Estimates only: a machine-learned model predicted what each named method would give, and no value below is a calculation or measurement. Some random noise has been added.

According to ML-estimated DFT (r2SCAN), the dopant segregation energy (positive if the dopant prefers the semiconductor interior to every interface site) for carbon at a site normally held by Si at the Si (111) face beneath a layer of Al (fcc) (remark: an idealized interface) equals -0.7 eV.
ML-estimated DFT (r2SCAN) interface segregation energy (referenced to the dopant inside the semiconductor, negative if the best interface site attracts it) for the Ru_i defect at the buried interface of Na-covered Si (100) (remark: an idealized interface): about -1.05 eV.
The ML-estimated hybrid DFT (HSE06) pairing energy for neutral pair from neutral constituents (positive = bound) for a complex of Al substituting for Ga and a Na interstitial in GaAs is 0.5 eV.
Going by ML-estimated DFT (r2SCAN), the relaxed work of separation (impurity left on the energetically preferred surface) for the interface between Ni (001) and rock salt-structured SrO (001) containing 3.8 atoms of chlorine per square nanometre (remark: not checked against measurements) should be 0.3 J/m2.
Note on Al (001) bonded to ζ-Fe2N-structured Mo2C (110) with chlorine impurities at 4.2e14 cm⁻² in between (remark: this method has passed no lab check, and failed one on pairs that react): work of separation after relaxation with ML-estimated r²SCAN+rVV10 is 1.29 J/m2.
Using ML-estimated DFT (r2SCAN), we find that the work of adhesion (energy per area to part the interface into relaxed surfaces, leaving the impurity where the energy is lower) for Ag (111) on orthorhombic perovskite-structured LaScO3 (001) with aluminum at 1/4 monolayer coverage between them (remark: not checked against measurements) is 1.0 J/m2.
The predicted binding energy (> 0 is attractive) for neutral pair from neutral constituents for a substitutional tin impurity at the gallium site neighboring a substitutional silicon impurity at the nitrogen site in wurtzite gallium nitride, using ML-estimated hybrid DFT (HSE06), is about 2.2 eV.
The entry for the Pt (111)/andalusite-structured Al2SiO5 (001) boundary decorated with 4.1 atoms/nm² of chlorine (remark: this method failed a lab check: a work of adhesion's change between two substrates) records the ML-estimated r²SCAN+rVV10 interfacial work of separation (both surfaces relaxed, impurity retained by the one that binds it more strongly) as 0.5 J/m2.
As for N on Ge's site next to interstitial Al in zinc-blende SiGe (F-43m, an ordered alloy), the pair binding energy (neutral defects, > 0 is attractive) with ML-estimated hybrid DFT (HSE06) comes out at about 3.6 eV.
For the E_bind for neutral defects (isolated defects minus complex) for the Cᵢ-H_O associate in cubic In₂O₃, the ML-estimated hybrid DFT (HSE06) value is about 0.9 eV.
ML-estimated r²SCAN+rVV10 | the Rh (001)/orthorhombic perovskite-structured LaScO3 (100) junction incorporating 6.6e14 atoms/cm² of boron (remark: this method failed a lab check: a work of adhesion's change between two substrates) | film-substrate work of separation (including relaxation, with the impurity remaining on the surface where it is more stable) | 1.6 J/m2
The ML-estimated DFT (r2SCAN) value of the relaxed separation work (lower of the values for leaving the impurity on the film or on the substrate) for Pd (111) on rutile-structured SnO2 (110) with 7.8 chlorine atoms per square nanometre trapped beneath the film (remark: not checked against measurements) is 0.0 J/m2.
Q: What is the ML-estimated DFT (r2SCAN) interface segregation energy for an extra aluminum atom between lattice sites at the buried interface of Li-covered SiGe (100) (remark: an idealized interface)? A: about -2.2 eV.
With exchange and correlation described by ML-estimated hybrid DFT (HSE06), the binding energy (positive if they attract) (between neutral defects) for the (Fe_{i} + Cr_{i}) complex in wurtzite BeO is 0.3 eV.
